Properties predicted by machine learning for materials that may not exist (not calculations)

With ML-DFT (r2SCAN), we obtain for SnAlFe2 (P4/mmm) an ε_1 at 633 nm of 1.2.